These calculated values have been blurred a little, so none is exact

HfO2 (Pca21), substitutional W on the Hf sublattice
functional: approximate HSE06
transition level below conduction band (+2/+1): 2.92 eV